compound & space group & theory & valence spin splitting coefficient α [eV Å] \\
\hline
C5K5BrCuN3O2 & P21/c & ML-r2SCAN + SOC & 0.0000 \\
Tl₃AlO₆ & P2₁/m & ML-r2SCAN + SOC & 0.0000 \\